Approximate values: calculated results with some random noise added.

Approximate r2SCAN+rVV10 with HSE06 band edges predicts the band offset CBM(top layer) − CBM(bottom layer) for 1L-lanthanum oxybromide/1L-bismuth selenide to be 2.72 eV.
With the approximate r2SCAN+rVV10 with HSE06 band edges functional, the band offset CBM(film) − CBM(substrate) for I4/mmm Dy2O2Te(103) on F-43m GaAs(110) (remark: 4f levels left out) works out to 0.21 eV.
For the P-doped a-Ti₀.₅₀Si₀.₅₀/Si contact (wide sample 4, dopant on Si site 1 in the film, next to 2 Ti + 4 Si), we find the approximate HSE06 + SOC change in electron barrier height (ΔΦ_B,n) to be about 0.1 eV.
With approximate r2SCAN+rVV10 with HSE06 band edges, the barrier height Φ_Bn for a trigonal tantalum hemicarbide (01-11)/tetragonal zinc fluoride (101) Schottky contact (remark: this method failed a lab check: a barrier's change between two metals on one substrate) is 1.66 eV.
The table lists the approximate HSE06 + SOC energy of segregation from the bulk for As for Si in plane 1 (site 1, with 4 Si as neighbours) at a contact of amorphous Pt0.50Si0.50 on Si, sample 1 as about -1.0 eV.
Turning to B substituting for Si in plane 4 (site 1, 4 Si neighbors) at the a-Ni₀.₅₀Si₀.₅₀/Si interface, sample 4, the approximate HSE06 + SOC energy of segregation from the bulk amounts to -0.1 eV.
Question: For Hg in the Pd matrix (T = 450 K), what is the intergranular segregation free energy in approximate DFT-r2SCAN? Answer: -0.28 eV.
Turning to monolayer zirconium disulfide on a PdBi₂ electrode (remark: this method failed a lab check: a barrier's change between two contacts, against spectra), the approximate r2SCAN+rVV10 with HSE06 band edges barrier height Φ_Bn amounts to 0.76 eV.
For a system consisting of a nearest-neighbor Al_Ga–Li_Ga pair in gallium nitride GaN, the approximate DFT-r2SCAN relative energy of the most stable configuration found at 4.5 Å separation (q = -2, closest pair set to zero) is 0.13 eV.
In this work, the band offset CBM(top layer) − CBM(bottom layer) for Bi2Te2Se on ZrNBr at the approximate r2SCAN+rVV10 with HSE06 band edges level is -0.32 eV.
[approximate DFT-r2SCAN] The dopant–vacancy binding energy (positive for a bound pair) for migration of the Ge_Rh–Va_Rh pair in Rh is 0.15 eV.
For monolayer tin selenide on a ruthenium aluminide (110) electrode (remark: the sheet didn't stay whole), the work of separation without relaxation expected from approximate r2SCAN+rVV10 is about 3.22 J m⁻².
For the pair binding energy for Fermi level at the valence band maximum (positive if bound) for a nearest-neighbor P_C–Si_C pair in diamond (C), the approximate DFT-HSE06 value is -1.63 eV.
If approximate DFT-r2SCAN is used for F migration by the interstitial mechanism in ZrO2 (P21/c, monoclinic, charge +1) (remark: The r2SCAN search in 96 sites also met a path whose top is at only about 1.8 eV; The lowest form's or the saddle's largest moves, in the smaller cell and then in HSE06, add up to over 0.8 Å, so HSE06's value is less sure; At the highest saddle the closed shell isn't the lowest electronic state; If the spin changes on the way, to 2 unpaired electrons, the barrier in r2SCAN could be as low as 1.91 eV), the resulting E_mig within the (1 0 0) plane is 2.2 eV.
Property: work of separation without relaxation; system: monolayer gallium telluride on a titanium carbide (100) electrode; approximate r2SCAN+rVV10 value: 0.24 J m⁻².
As for In0.25Al0.125Ga0.625As/Al0.5Ga0.5As0.9375P0.0625 on GaAs(001), the band offset VBM(first layer) − VBM(second layer) with approximate HSE06 + SOC comes out at about 0.14 eV.
Property: energy of segregation from the bulk; system: sample 11 of silicon contacted by amorphous Ti₀.₅₀Si₀.₅₀ with the Si atom at site 3 of plane 1 (adjacent to 6 Ti and 2 Si) replaced by As; approximate r2SCAN (Ansatz, on VASP's structure, k points: 4) value: -0.9 eV.
The short answer is that the approximate DFT-r2SCAN 3D migration energy barrier E_m for interstitial Pt diffusion in bixbyite Sc₂O₃ (q = 0) is about 1.01 eV.
